Estimated by a model fitted to DFT

[ML-estimated r²SCAN+rVV10] hexagonal Si3N4(0001) on top of CuCl(111)A: ideal work of separation (W_sep) = 1.33 J m-2
[ML-estimated r²SCAN+rVV10] Na(110)–rutile-type OsO2(101) interface (remark: this method has passed no lab check, and failed one on pairs that react): separation work = 1.68 J m-2